Surrogate-model predictions

Compound; Functional; Remark; Result
R-3c GaF3(0001) on R-3m Ba3P2O8(0001); ML-r2SCAN+rVV10; -; work of separation (WoS) 0.49 J/m²
LaZn (100) (Pm-3m) covered by RhTe (10-10) (P6₃/mmc); ML-r2SCAN+rVV10; -; work of separation (WoS) 2.42 J/m²
P-3m1 HfSe2(0001) on I41/amd TaBO4(100); ML-r2SCAN+rVV10; -; work of separation (WoS) 0.29 J/m²
CoAl (110)/YAlO₃ (010) (orthorhombic perovskite type) interface; ML-r2SCAN+rVV10; this method failed a lab check: a work of adhesion's change between two substrates; interfacial cleavage energy 1.96 J/m²